Rough figures, taken from calculations and perturbed at random

{"compound": "α-Al2O3", "system": "Si(i) in charge state +4", "method": "approximate HSE06", "remark": "r2SCAN's barrier changed by +0.51 eV from the smaller supercell to the larger, so it may not be converged in the cell's size", "kinetic barrier to long-range diffusion (in all three dimensions) [eV]": 3.4}
{"compound": "rutile SnO2", "system": "nearest-neighbour pair of Nb occupying one Sn site and the Sb-on-Sn substitution", "method": "approximate HSE06", "binding energy for Nb_Sn(+1) + Sb_Sn(+1) + e⁻ → Nb_Sn–Sb_Sn(+1) [eV]": -0.14}
{"compound": "β-Ga2O3", "system": "Fe atom occupying a Ga site beside Ca at a Ga site", "method": "approximate HSE06", "binding energy of the neutral pair [eV]": 0.14}
{"compound": "3C-GaP", "system": "Cd on Ga's site next to Si on Ga's site", "method": "approximate HSE06", "binding energy with pair and constituents neutral [eV]": 2.78}
{"compound": "C-type Sc2O3", "system": "Mg at a Sc site paired with a missing Sc atom", "method": "approximate HSE06", "remark": "Mg_Sc–v_Sc(+2) can rearrange into a lower defect; the host may rearrange around Mg_Sc–v_Sc(+2); Mg_Sc–v_Sc(+1) can rearrange into a lower defect; the host may rearrange around Mg_Sc–v_Sc(+1)", "ε(+2/+1) measured down from the conduction band edge [eV]": 5.63}
{"compound": "bixbyite Y2O3", "system": "N on O's site next to N on O's site", "method": "approximate HSE06", "+3/+2 ionization level above the VBM [eV]": 1.92}
{"compound": "rhombohedral LiTaO3", "system": "Sn_i with charge +2", "method": "approximate r2SCAN", "rate-limiting migration barrier (in all three dimensions) [eV]": 3.86}
{"compound": "monoclinic HfO2", "space_group": "P21/c", "system": "Si_Hf-Sr_Hf pair", "method": "approximate HSE06", "remark": "some electrons of Si_Hf–Sr_Hf(-4) may be the host's own", "location of ε(-2/-4) above the valence band edge [eV]": 5.54}